Properties predicted by machine learning for possibly hypothetical materials (not simulated directly):

Calculations on FrErSc2SiS8 (P-6c2) with ML-r2SCAN+rVV10 and r2SCAN yield a hydrostatic d coefficient magnitude of 0.7 pC/N.
Calculations on BaIn2Te4 (P4/nbm) with ML-r2SCAN+rVV10 yield a vibrational free energy at 100 K of 8 meV per atom.
Calculations on Zn2NiO3 (Immm) with ML-PBEsol+U yield a double refraction of 0.02.
With ML-r2SCAN+rVV10, we obtain for rhodium silicide (001) with a rhodium(001) overlayer a metal–substrate distance of 1.7 Å.